Machine-learning estimates, not calculations

wurtzite BeO in P6₃mc, (Mo_Be + Sb_Be) complex by ML-estimated HSE06 (remark: shallow levels aren't counted) -> (+/0) thermodynamic transition level above the valence band edge 6.1 eV
corundum (Al₂O₃), (Ga_O + La_Al) complex by ML-HSE06 (remark: shallow levels aren't counted) -> (0/−) thermodynamic transition level above the valence band edge 4.43 eV
cubic O₃Y₂, (F_O + Fe_Y) complex by ML-estimated HSE06 (remark: shallow levels aren't counted) -> (−/2−) thermodynamic transition level above the valence band edge 5.33 eV
HfZrO4 in Pc, Sb on Hf's site next to a vacancy of O, an ordered alloy by ML-predicted HSE06 (remark: shallow levels aren't counted) -> (3+/+) thermodynamic transition level above the valence band edge 3.03 eV
monoclinic HfO₂ in P2₁/c, (Ti_Hf + Crᵢ) complex by surrogate HSE06 (remark: shallow levels aren't counted) -> (−/2−) thermodynamic transition level above the valence band edge 5.11 eV
wurtzite AlN in P6₃mc, (As_N + Ca_Al) complex by ML-predicted HSE06 (remark: shallow levels aren't counted) -> (+/0) thermodynamic transition level above the valence band edge 1.6 eV
monoclinic O₂Zr in P2₁/c, (La_Zr + Na_Zr) complex by ML-predicted HSE06 (remark: shallow levels aren't counted) -> (−/2−) thermodynamic transition level above the valence band edge 1.14 eV
HfO₄Si in I4₁/amd, (Ge_Si + Na_Si) complex by estimated HSE06 (remark: shallow levels aren't counted) -> (−/2−) thermodynamic transition level above the valence band edge 2.51 eV
β-Ga₂O₃, (Ca_Ga + Lu_Ga) complex by surrogate HSE06 (remark: shallow levels aren't counted) -> (0/−) thermodynamic transition level above the valence band edge 0.84 eV
4H-CSi, (Mg_Si + Zn_C) complex by ML-predicted HSE06 (remark: shallow levels aren't counted) -> (+/0) thermodynamic transition level above the valence band edge 0.72 eV
wurtzite ZnO in P63mc, Ge on Zn's site next to Te on O's site by ML-estimated HSE06 (remark: shallow levels aren't counted) -> (+/0) thermodynamic transition level above the valence band edge 2.38 eV
zinc-blende Si₀.₅Ge₀.₅, (Cuᵢ + Oᵢ) complex, compositionally ordered alloy by ML-HSE06 (remark: shallow levels aren't counted) -> (+/−) thermodynamic transition level above the valence band edge 1 eV